Compound  Space group  Functional  Phonon-limited resistivity at 300 K [μΩ cm]
cubic Re<sub>3</sub>MoOsW<sub>3</sub>  Im-3m  ML-DFT-r2SCAN  17.2
orthorhombic Hf<sub>2</sub>ZrNi<sub>4</sub>Ge<sub>4</sub>  Immm  ML-DFT-r2SCAN  50
orthorhombic Ba<sub>4</sub>YCu<sub>3</sub>Ge<sub>9</sub>Pd<sub>3</sub>  Pmm2  ML-PBEsol+SOC  44.2
monoclinic Ni<sub>6</sub>Sn<sub>2</sub>B  C2/m  ML-DFT-r2SCAN  20.2
rhombohedral Y<sub>8</sub>GaSb<sub>3</sub>Te<sub>4</sub>  R-3m  ML-DFT-PBEsol  26.2
hexagonal TiSb  P6<sub>3</sub>/mmc  ML-PBEsol+SOC  47
hexagonal LaCo<sub>3</sub>  P6<sub>3</sub>/mmc  ML-DFT-PBEsol  78
monoclinic Y<sub>3</sub>ScSi<sub>3</sub>  Cc  ML-DFT-r2SCAN  120
LaIr2Ge2  I4/mmm  ML-DFT-r2SCAN  24.7
monoclinic Ba<sub>5</sub>Al  C2/m  ML-PBEsol+SOC  118
orthorhombic Y<sub>4</sub>MnGe<sub>8</sub>  Pmm2  ML-DFT-r2SCAN  62
PrPd4Au4  I4/mmm  ML-DFT-r2SCAN  7.6
orthorhombic Pr<sub>2</sub>Cu<sub>2</sub>Pt<sub>3</sub>  Cmcm  ML-DFT-r2SCAN  38.4
monoclinic La<sub>5</sub>Zr<sub>2</sub>V<sub>8</sub>N<sub>5</sub>  P2<sub>1</sub>  ML-DFT-r2SCAN  138
HfNiAg2Pd9Au2  C222  ML-DFT-r2SCAN  11.6
hexagonal WNi<sub>3</sub>  P-6m2  ML-DFT-PBEsol  17.5